BeV2CoCuIr3 (space group R-3, no. 148)
functional: ML-DFT-r2SCAN
magnon bandwidth: 86 meV

tetragonal Ti$_{2}$Co (space group I4/mcm)
functional: ML-DFT-r2SCAN
resistivity times mean free path: 15.7 ×10⁻¹⁶ Ω m²

tetragonal Ni$_{3}$O$_{4}$ (space group P4$_{2}$/mbc)
functional: ML-DFT-r2SCAN
hole Frohlich coupling: 1.12

hexagonal CaCo$_{2}$Ge (space group P6$_{3}$/mmc)
functional: ML-DFT-r2SCAN
elastic constant (C33): 108 GPa

tetragonal Sr$_{3}$Sc$_{2}$S$_{6}$ (space group I4/mmm), calculated at 300 K
functional: ML-r2SCAN+rVV10
median free path (heat carriers): 4.5 nm

orthorhombic AlZr$_{6}$N$_{4}$ (space group Cmcm)
functional: ML-DFT-r2SCAN
Debye temperature: 554 K

triclinic H$_{2}$K$_{2}$B$_{10}$O$_{17}$ (space group P1)
functional: ML-r2SCAN shifted to the HSE06 gap
predicted onset above band gap: 0.679 eV

Ta$_{2}$B/Ge(111) contact
functional: ML-r2SCAN with HSE06 band edges
remark: this method failed a lab check
hole barrier: 0.11 eV